# Estimates from a network trained on simulations for real and hypothetical materials

At the ML-r2SCAN level, a (20-1) slab of RhTi4Hf (space group C2/m) shows a WF of 3.6 eV.
At the ML-r2SCAN level, a neutral Rh-site vacancy in Pt2RhRuLa6 (space group R3) (rhodium chemical potential at its upper limit) shows a ΔE_f of 2.0 eV.